Learned estimates of DFT results for real and hypothetical materials.

We ran ML-r2SCAN with HSE06 band edges on a Se<sub>Sb</sub> center in CdSbS<sub>2</sub>Cl (Pnma) (at the defect's most favorable μ limit) (remark: further charges may be stable) and found that its defect formation energy E^f for a mid-gap Fermi level is 0.97 eV.

We ran ML-r2SCAN with HSE06 band edges on an As<sub>Se</sub> center in La<sub>3</sub>CuSiSe<sub>7</sub> (P6<sub>3</sub>) (at the defect's most favorable μ limit) (remark: further charges may be stable) and found that its defect formation energy E^f for a mid-gap Fermi level is 0.71 eV.

When Tl vacancy in KTlGe2S5 (C2/c) (in the growth that favours it most) is calculated with ML-r2SCAN with HSE06 band edges (remark: further charges may be stable), the defect formation energy E^f for a mid-gap Fermi level is 0.28 eV.

We ran an ML model of the study of a defect (r2SCAN+rVV10, against HSE06's band edges) on a Na<sub>i</sub> center in Tl<sub>2</sub>CuAg<sub>4</sub>PSe<sub>6</sub> (P-4n2) (remark: further charges may be stable) and found that its defect formation energy (DFE) with E<sub>F</sub> at the center of the band gap, under defect-favoring growth conditions is 0.98 eV.

When a Cr<sub>Ni</sub> center in Cd<sub>3</sub>NiCr<sub>8</sub>S<sub>16</sub> (Cmc2<sub>1</sub>) (at the defect's most favorable μ limit) is calculated with ML-r2SCAN+rVV10 with HSE06 band edges (remark: further charges may be stable), the defect formation energy E^f for a mid-gap Fermi level is 0.56 eV.

We ran an ML model of the study of a defect (r2SCAN, against HSE06's band edges) on a F<sub>i</sub> center in GeC (F-43m) (remark: further charges may be stable) and found that its defect formation energy (DFE) with E<sub>F</sub> at the center of the band gap, under defect-favoring growth conditions is 4.66 eV.

We ran ML-r2SCAN+rVV10 with HSE06 band edges on a Tm<sub>Ti</sub> center in TiS<sub>2</sub> (P-3m1) (at the defect's most favorable μ limit) (remark: further charges may be stable) and found that its defect formation energy E^f for a mid-gap Fermi level is 1.17 eV.

We ran ML-r2SCAN with HSE06 band edges on a Ni<sub>Ga</sub> center in CuGaTeS (Cc) (at the defect's most favorable μ limit) (remark: further charges may be stable) and found that its defect formation energy E^f for a mid-gap Fermi level is 0.33 eV.

We ran ML-r2SCAN with HSE06 band edges on Cr on Ga's site in GaAl2As3 (Cc) (in the growth that favours it most) (remark: further charges may be stable) and found that its defect formation energy E^f for a mid-gap Fermi level is 1.44 eV.

We ran ML-r2SCAN with HSE06 band edges on a Ta<sub>Zr</sub> center in ferroelectric orthorhombic ZrO<sub>2</sub> (at the defect's most favorable μ limit) (remark: further charges may be stable) and found that its defect formation energy E^f for a mid-gap Fermi level is -0.94 eV.

We ran ML-r2SCAN with HSE06 band edges on a Vac<sub>Nd</sub> center in NdBi<sub>2</sub>O<sub>4</sub>Br (P4/mmm) (at the defect's most favorable μ limit) (remark: further charges may be stable) and found that its defect formation energy E^f for a mid-gap Fermi level is 4.98 eV.

We ran an ML model of the study of a defect (r2SCAN, against HSE06's band edges) on a F<sub>i</sub> center in Al<sub>2</sub>SiO<sub>5</sub> (P-1) (remark: further charges may be stable) and found that its defect formation energy (DFE) with E<sub>F</sub> at the center of the band gap, under defect-favoring growth conditions is 3.71 eV.

When an O<sub>P</sub> center in AgP<sub>15</sub> (P-1) (at the defect's most favorable μ limit) is calculated with ML-r2SCAN+rVV10 with HSE06 band edges (remark: further charges may be stable), the defect formation energy E^f for a mid-gap Fermi level is 1.59 eV.

When a Sn<sub>Bi</sub> center in Bi<sub>3</sub>Ga<sub>5</sub>O<sub>12</sub> (Ia-3d) (at the defect's most favorable μ limit) is calculated with ML-r2SCAN with HSE06 band edges (remark: further charges may be stable), the defect formation energy E^f for a mid-gap Fermi level is 1.69 eV.

We ran ML-r2SCAN with HSE06 band edges on Li on Sr's site in SrSc2O4 (Pnma) (in the growth that favours it most) (remark: further charges may be stable) and found that its defect formation energy E^f for a mid-gap Fermi level is 0.02 eV.

We ran an ML model of the study of a defect (r2SCAN, against HSE06's band edges) on a H<sub>i</sub> center in BeSe (P6<sub>3</sub>mc) (remark: further charges may be stable) and found that its defect formation energy (DFE) with E<sub>F</sub> at the center of the band gap, under defect-favoring growth conditions is 2.32 eV.

When Se on S's site in Ag2Al2SeS3 (C2) (in the growth that favours it most) is calculated with ML-r2SCAN with HSE06 band edges (remark: further charges may be stable), the defect formation energy E^f for a mid-gap Fermi level is 0.01 eV.

When Sm on Na's site in KNaLaNbO5 (P4/nmm) (in the growth that favours it most) is calculated with ML-r2SCAN with HSE06 band edges (remark: further charges may be stable), the defect formation energy E^f for a mid-gap Fermi level is -1.83 eV.

We ran ML-r2SCAN with HSE06 band edges on O vacancy in Ca2(S2O5)(SO3) (P-1) (in the growth that favours it most) (remark: further charges may be stable) and found that its defect formation energy E^f for a mid-gap Fermi level is 1.63 eV.

When a C<sub>N</sub> center in Mg<sub>4</sub>ZrN<sub>4</sub> (P-1) (at the defect's most favorable μ limit) is calculated with ML-r2SCAN with HSE06 band edges (remark: further charges may be stable), the defect formation energy E^f for a mid-gap Fermi level is 1.86 eV.

We ran ML-r2SCAN+rVV10 with HSE06 band edges on a H<sub>i</sub> center in HfO<sub>2</sub> (P6<sub>3</sub>/mmc) (at the defect's most favorable μ limit) (remark: further charges may be stable) and found that its defect formation energy E^f for a mid-gap Fermi level is 0.95 eV.

We ran ML-r2SCAN+rVV10 with HSE06 band edges on a Lu<sub>Cd</sub> center in Cu<sub>2</sub>CdGeTe<sub>3</sub>S (Cm) (at the defect's most favorable μ limit) (remark: further charges may be stable) and found that its defect formation energy E^f for a mid-gap Fermi level is 1.76 eV.

When an O<sub>S</sub> center in SnS<sub>2</sub> (I-42d) (at the defect's most favorable μ limit) is calculated with ML-r2SCAN with HSE06 band edges (remark: further charges may be stable), the defect formation energy E^f for a mid-gap Fermi level is 0.54 eV.

When S on N's site in SrSi7N10 (Pc) (in the growth that favours it most) is calculated with ML-r2SCAN with HSE06 band edges (remark: further charges may be stable), the defect formation energy E^f for a mid-gap Fermi level is 2.24 eV.

When P on O's site in SrBi2O4 (C2/c) (in the growth that favours it most) is calculated with ML-r2SCAN with HSE06 band edges (remark: further charges may be stable), the defect formation energy E^f for a mid-gap Fermi level is 5.27 eV.

When a Cl<sub>O</sub> center in MgSiTeO<sub>5</sub> (P-1) (at the defect's most favorable μ limit) is calculated with ML-r2SCAN with HSE06 band edges (remark: further charges may be stable), the defect formation energy E^f for a mid-gap Fermi level is 2.16 eV.

We ran ML-r2SCAN+rVV10 with HSE06 band edges on a P<sub>S</sub> center in GaSbS<sub>3</sub> (Pnma) (at the defect's most favorable μ limit) (remark: further charges may be stable) and found that its defect formation energy E^f for a mid-gap Fermi level is 0.88 eV.

When a Pt<sub>Mg</sub> center in YMg<sub>6</sub>Sc<sub>2</sub>Ag<sub>3</sub>S<sub>12</sub> (I4/mmm) (at the defect's most favorable μ limit) is calculated with ML-r2SCAN with HSE06 band edges (remark: further charges may be stable), the defect formation energy E^f for a mid-gap Fermi level is 1.29 eV.

When a Sb<sub>Ir</sub> center in IrSbSe<sub>4</sub> (P2<sub>1</sub>/c) (at the defect's most favorable μ limit) is calculated with ML-r2SCAN+rVV10 with HSE06 band edges (remark: further charges may be stable), the defect formation energy E^f for a mid-gap Fermi level is 0.73 eV.

We ran an ML model of the study of a defect (r2SCAN+rVV10, against HSE06's band edges) on interstitial C in K2AlGaSnS5 (P1) (remark: further charges may be stable) and found that its defect formation energy (DFE) with E<sub>F</sub> at the center of the band gap, under defect-favoring growth conditions is 3.65 eV.

We ran ML-r2SCAN with HSE06 band edges on a silver-on-zinc antisite (AgZn) in Ag₂ZnGeS₄ (Pc, monoclinic) (growth conditions most conducive to defect formation) (remark: further charges may be stable) and found that its defect formation energy E^f for a mid-gap Fermi level is 0.11 eV.

When a Hg<sub>K</sub> center in K<sub>2</sub>HgGeTe<sub>4</sub> (I-42m) (at the defect's most favorable μ limit) is calculated with ML-r2SCAN+rVV10 with HSE06 band edges (remark: further charges may be stable), the defect formation energy E^f for a mid-gap Fermi level is 0.75 eV.